| Crystal | Symmetry | System | Method | Remark | Result |
|---|---|---|---|---|---|
| LiTlSnSe2 | C2/m | - | ML-r²SCAN+rVV10 | - | formation energy -0.7 eV/atom |
| YB₂/O-terminated diamond(111) Schottky junction | - | - | ML-r²SCAN | - | interface energy -6.4 J/m² |
| F4̄3m HfPdSn(110)/I4̄2d CuGaS₂(103) interface, fit 4 | - | - | ML-r²SCAN+rVV10 with HSE06 band edges | - | valence offset (film less substrate) 0.6 eV |
| (101̄)-oriented Hf₇TeO₁₆ surface | #4 | from the bulk band edges | ML-r²SCAN | - | ionization energy 5.9 eV |
| P6̄m2 NbN(101̄1) on Pna2₁ ZnGeN₂(100) | - | - | ML-r²SCAN+rVV10 with HSE06 band edges | this method failed a lab check | electron barrier 1.0 eV |
| Sr-Au-In compound Sr₂AuIn₅ | #63 | - | ML-r²SCAN | - | plasma frequency 3.2 eV |
| R3̄m Bi(011̄2) on Pnma LaYO₃(100) | - | - | ML-r²SCAN+rVV10 with HSE06 band edges | this method failed a lab check | electron barrier 3.3 eV |
| 1L HfSe₂/NbSe₂ interface | - | - | ML-r²SCAN+rVV10 | - | unrelaxed work of separation 0.3 J/m² |
| indium aluminum nitride InAl₃N₄ | #8 | antisite nitrogen on the indium sublattice (N(In)), in the growth that favours it most | ML-r²SCAN with HSE06 band edges | further charges may be stable | formation energy with Fermi level in mid gap 6.7 eV |
| cadmium metatitanate | #148 | - | ML-G0W0 with spin-orbit coupling | - | predicted band gap 4.8 eV |
| Mg2FeTi3N6 | P42/mnm | (310) surface | ML-RPBE | - | adsorption energy of O by RPBE 0.5 eV |
| francium lithium magnesium fluoride Fr₂LiMgF₅ | #173 | - | ML-PBE0 | - | static dielectric constant 8 |
| face-centered cubic gold | - | Mg in dilute solid solution | ML-r²SCAN | - | heat of solution from its element -1.6 eV |
| strontium tungsten oxide Sr₂WO₅ | #62 | - | ML-r²SCANh | without LO-TO splitting | highest zone-center phonon frequency 899 cm-1 |
| InAs0.5Sb0.5/AlAs0.125Sb0.875 on InAs(001) | - | - | ML-HSE06 + SOC | this method failed a lab check | electron barrier from the first layer into the second 1.0 eV |
| monolayer antimonene on Mo(111) | - | - | ML-r²SCAN+rVV10 | - | unrelaxed work of separation 4.1 J/m² |
| BaCuO2(O2) | P-1 | (001) surface, from the bulk band edges | ML-r²SCAN | - | ionization energy 4.6 eV |
| Sr2W3Mo2 | I4/mmm | - | ML-r²SCAN | - | formation energy 0.2 eV/atom |
| junction between In₀.₁₈₇₅Al₀.₆₂₅Ga₀.₁₈₇₅As and AlP on a (001) GaAs substrate | - | - | ML-HSE06 + SOC | this method failed a lab check | electron barrier from the first layer into the second -0.6 eV |
| nickel titanium chloride NiTiCl₆ | #163 | - | ML-r²SCAN+U | - | bulk modulus 15 GPa |
| lithium indium vanadium oxide Li₃InV₂O₈ | #146 | (112̄0) facet | ML-r²SCAN | - | ionization energy 7.4 eV |
| amorphous Ti₂Y₂O₇ on GaN | - | - | ML-r²SCAN with hybrid band edges | a learned potential made the glass; this method failed a lab check | electron barrier 1.1 eV |
| a-GeBaOx (Ge:Ba = 68:32) | - | - | ML-r²SCAN | a learned potential made the glass | static dielectric constant 10 |
| Zn₂B₂TeSe₃ | #5 | - | ML-HSE06 | - | predicted band gap 2.6 eV |